According to an ML model of a dielectric-dependent hybrid with spin–orbit coupling, a β-Ga1.75In0.25O3/β-Ga0.75Al1.25O3 heterostructure on a (001) β-Ga2O3 substrate (remark: this method failed a lab check) has an electron barrier from β-In0.25Ga1.75O3 into β-Al1.25Ga0.75O3 of 1.25 eV.